The (0001) surface plane of hexagonal Mo2Te3 (No. 193) was studied in ML-r2SCAN, where its surface formation energy equals 0.19 J/m^2.
Within ML-r2SCAN, the (10-10) surface plane of hexagonal Eu2La3Ge3 (No. 193) is found to have a surface formation energy of 0.83 J/m^2.
Within ML-r2SCAN+rVV10, the (010) surface of PmScSiO5 (P-1) is found to have a surface formation energy of 1.24 J/m^2.
The (101) surface plane of tetragonal La2ScO4 (No. 139) was studied in ML-r2SCAN, where its surface formation energy equals 0.93 J/m^2.
The (130) surface plane of monoclinic Ca3Ag7Zn4 (No. 12) was studied in ML-r2SCAN, where its surface formation energy equals 0.87 J/m^2.
The (10-11) surface plane of hexagonal AlGe4N3 (No. 194) was studied in ML-r2SCAN+rVV10, where its surface formation energy equals 1.35 J/m^2.
The (10-11) surface of Sb3CrO6 (R-3) was studied in ML-r2SCAN+rVV10, where its surface formation energy equals 0.45 J/m^2.
The (001) surface plane of tetragonal La4AgIn3 (No. 123) was studied in ML-r2SCAN, where its surface formation energy equals 0.98 J/m^2.
The (110) surface plane of tetragonal ThTi4Al8 (No. 139) was studied in ML-r2SCAN, where its surface formation energy equals 1.81 J/m^2.
The (010) surface plane of orthorhombic ordered HgS0.75Se0.25 (No. 31) was studied in ML-r2SCAN+rVV10, where its surface formation energy equals 0.26 J/m^2.
The (100) surface plane of cubic CuZn (No. 221) was studied in ML-r2SCAN, where its surface formation energy equals 1.60 J/m^2.
The (111) surface plane of tetragonal HfMoCu6 (No. 123) was studied in ML-r2SCAN, where its surface formation energy equals 1.91 J/m^2.